Estimates, from a fitted model

# ML-estimated shear sound velocity [km/s]; ML-estimated bulk modulus [GPa]; ML-estimated formation enthalpy [eV/atom]
TiCoSb0.56Sn0.44 | 3.07 132 -0.54
Zr0.4Pd0.6CoSb | 2.42 128 -0.47
Te0.5S0.5 | 1.63 17.0 0.00
hexagonal Ba2MgSb2 (P6_3/mmc) | 1.92 30.8 -1.07
Rb2.97Ag0.03SbS4 | 1.41 16.4 -1.05
ZnAgSb | 1.56 64 -0.07
K3GaS3 | 2.04 23.2 -1.37
IF | 1.25 11.7 -0.87
K0.92Rb0.08F | 2.47 31.2 -2.94
Sb3Ge | 1.91 41.7 -0.01
Sr3SbAs | 2.35 36.0 -1.20
K0.92Na0.08Br | 1.69 15.6 -2.02
beryllium arsenide (Be3As2) | 3.72 83 -0.28
As7.47Ni4Sn4.53 | 2.51 88 -0.22
MnTl2S3 | 1.49 28.3 -0.51
Eu2CdSb2 | 1.89 41.1 -0.97
AgBSe2 | 1.79 69 -0.17
Cu2Ga0.11Ge0.89Se3 | 2.02 48.0 -0.32
LuNi0.9Co0.1Sb | 2.58 106 -0.89
orthorhombic Zr3ZnN (Imma) | 3.45 139 -1.00
La6Fe13Sn | 1.94 72 -0.10
Ho6MgAs2 (P-62m) | 2.21 61 -0.76
Sc6P5 | 4.30 106 -1.64
MgIn2O0.32Se3.68 | 1.84 39.8 -0.94
As1.45SnP0.55Zn | 2.58 64 -0.26
tetragonal NdIr2As2 (P4/nmm) | 2.19 153 -0.84
KFeBrCl3 | 1.56 14.3 -1.40
Ti3GeSi2 (P63/mmc) | 4.30 139 -0.74
aluminium(I) oxide (Al2O) | 4.46 113 -1.67
K8Zn15.55Cu2.45As28 | 2.22 43.6 -0.36
Ni4Sb4.05Sn7.95 | 2.22 81 -0.22
FeH5P3ClO10 | 2.79 37.5 -1.79